Surrogate-model predictions

According to surrogate r²SCAN+rVV10, a P-3m1 Ni₂In₃(0001)/Pm-3n Nb₃Sn(100) stack has a work of separation of 2.86 J/m².
At the surrogate r²SCAN+rVV10 level, a Pm-3n V₃Sb(110)/Fm-3m K₂SnCl₆(110) stack (remark: this method failed a lab check: work of separation) shows a work of separation of 2.15 J/m².
According to surrogate r²SCAN+rVV10, an I4/mmm La₂BiO₂(101)/I4/mmm TaNi₂(110) stack has a work of separation of 2.31 J/m².
At the surrogate r²SCAN+rVV10 level, the TiSi₂(111) (C54 type)/Pt(111) interface (remark: this method has passed no lab check, and failed one on pairs that react) shows a work of separation of 4.09 J/m².
According to surrogate r²SCAN+rVV10, Fd-3m La2Zr2O7(110) on F-43m HoNiSb(110) has a work of separation of 0.92 J/m².
At the surrogate r²SCAN+rVV10 level, a P6₃/mmc PdTe(10-11)/Fm-3m NaCl(100) stack (remark: this method failed a lab check: work of separation) shows a work of separation of 0.23 J/m².
At the surrogate r²SCAN+rVV10 level, a P6₃/mmc Pr(0001)/Pm-3m YZn(110) stack shows a work of separation of 1.94 J/m².
At the surrogate r²SCAN+rVV10 level, Pm-3m MgAu(110) on P21/c SrBiO3(10-1) (remark: this method failed a lab check: work of separation) shows a work of separation of 2.21 J/m².